Crystal; Space group; Case; Method; Vacuum work function [eV]
BiUTe; P4/nmm; (001) surface; ML-DFT (r2SCAN); 4.39
MoN2Sb (0001) surface; R-3m; -; ML-DFT (r2SCAN); 4.09
AgFe6Ge3Mg3Os3W3 (20-1) surface; C2/m; -; ML-r²SCAN+rVV10; 4.17
AlCa4Hf4Ru10Zn (021) surface; Cmmm; -; ML-DFT (r2SCAN); 3.23
tantalum selenide TaSe5; C2/m; (201) surface; ML-rev-vdW-DF2; 4.93
Fe4Al11 intermetallic; P-1; (001) surface; ML-DFT (r2SCAN); 4.16
calcium rhodium antimonide Ca3RhSb2; Pnma; (001) surface; ML-DFT (r2SCAN); 3.12
Re4Fe2Ga3 intermetallic; I4/mmm; (109) surface; ML-DFT (r2SCAN); 4.79
Fe5Ni intermetallic; P4/mmm; (110) surface; ML-DFT (r2SCAN); 4.82
ordered RhGa0.8Al0.2 (101) surface; C2/m; -; ML-r²SCAN+rVV10; 4.93
Er2Au2Zn intermetallic; P4/mbm; (201) surface; ML-DFT (r2SCAN); 3.52
Ba8Ge5SiZn3 (100) surface; F-43m; -; ML-DFT-PBEsol; 2.42